Calculated results with some random noise added

| Crystal | Symmetry | System | Method | Remark | Energy barrier for diffusion (excluding formation) (in all three dimensions) [eV] |
|---|---|---|---|---|---|
| MgO | Fm-3m | Zr(i) with charge +2, rock-salt, unpaired electrons: 2 | approximate r2SCAN | In r2SCAN a form with the displaced host atom further from the guest, or the host further rearranged, lies up to 0.6 eV below the lowest compact form; If the spin changes on the way, to 0 unpaired electrons, the barrier in r2SCAN could be as low as 0.55 eV; If the spin changes on the way, to 0 unpaired electrons, the barrier in HSE06 could be as low as 0.45 eV | 1.41 |